Task: estimate the ML-DFT-r2SCAN result for BiSmAl2S6 (C2/c, no. 15).
Answer: shear elastic modulus 23.2 GPa

Q: What does an ML model of a learned potential give for Te-Si glass (22 at.% Si, balance Te)?
A: The volumetric mass density is 4.74 g/cm3.

Task: estimate the ML-r2SCAN+rVV10 with HSE06 band edges result for Tl (0001) deposited on Sr-terminated orthorhombic perovskite-structured SrHfO3 (101).
Answer: electron injection barrier 2.74 eV

Q: What does ML-r2SCAN+rVV10 give for the (113) surface of In5GeSb (P4/mmm)?
A: The work function Φ is 4.11 eV.

Task: estimate the ML-r2SCAN+rVV10 result for Cs2CuNbS4 (Imm2, no. 44).
Answer: isotopically pure average lattice thermal conductivity at 300 K (r2SCAN, BTE) 0.82 W/mK

Q: What does ML-DFT-HSE06 give for Ba2GePAs (P21/m, no. 11)?
A: The predicted band gap is 0.00 eV.

Q: What does ML-DFT-HSE06 give for GdLaO3 (P21/c)?
A: The predicted band gap is 5.66 eV.

Q: What does ML-r2SCAN+rVV10 with HSE06 band edges give for P on S's site in BaS2 (C2/c) (remark: further charges may be stable)?
A: The (-/0) CTL above the VBM is 1.53 eV.

Task: estimate the ML-DFT-r2SCAN result for Ta and Li on each other's sites in LiTa2N3 (Pmmn) (charge: 0).
Answer: close anti-site pair energy 2.79 eV

Task: estimate the ML-r2SCAN+rVV10 result for C34H20CaO8 (P-1, no. 2).
Answer: mh* 12.1 m_e

Q: What does ML-r2SCAN with HSE06 band edges give for boron replacing silicon in ruthenium monosilicide (P213, no. 198) (remark: further charges may be stable)?
A: The (-/0) CTL above the VBM is 0.00 eV.

Task: estimate the ML-DFT-r2SCAN result for a NbFe4Sn(100) slab (F-43m, no. 216).
Answer: surface energy 2.08 J m⁻²